Estimated by a model fitted to DFT

Crystal & Theory & Remark & Work of separation [J/m²] \\
\hline
Fd-3m PrPt2(110) on top of Fm-3m BaSe(100) & surrogate r2SCAN+rVV10 & this method failed a lab check: work of separation & 1.14 \\
P4/nmm InBi(001) on top of F-43m DyNiSb(110) & surrogate r2SCAN+rVV10 & this method failed a lab check: work of separation & 1.05 \\